## Cmce BaSiN2(010) on 4H SiC(11-20)
ML-r2SCAN+rVV10 with HSE06 band edges results
band offset VBM(BaSiN2) − VBM(SiC): 1.15 eV

## R-3m Bi2Te3(0001) on I4/mmm Ba2SnO4(001)
ML-r2SCAN+rVV10 with HSE06 band edges results
band offset VBM(Bi2Te3) − VBM(Ba2SnO4): 0.27 eV

## WS2(0001)/LaTaO4(001) interface
ML-r2SCAN+rVV10 with HSE06 band edges results
band offset VBM(WS2) − VBM(LaTaO4): 1.48 eV

## YNiBi(100)/BaCeO3(010) interface
ML-r2SCAN+rVV10 with HSE06 band edges results
band offset VBM(YNiBi) − VBM(BaCeO3): 3.22 eV

## PbTi3O7(001)/BaMg2Sb2(0001) interface, fit 2
ML-r2SCAN+rVV10 with HSE06 band edges results
band offset VBM(PbTi3O7) − VBM(BaMg2Sb2): -2.67 eV

## F-43m NdPdBi(110) on Fm-3m ThO2(110)
ML-r2SCAN+rVV10 with HSE06 band edges results
remark: 4f levels left out
band offset VBM(NdPdBi) − VBM(ThO2): 4.25 eV

## SrO(100)/Ge(110) interface
ML-r2SCAN+rVV10 with HSE06 band edges results
band offset VBM(SrO) − VBM(Ge): -2.59 eV

## CaI2(0001)/AlSb(110) interface
ML-r2SCAN+rVV10 with HSE06 band edges results
band offset VBM(CaI2) − VBM(AlSb): -1.98 eV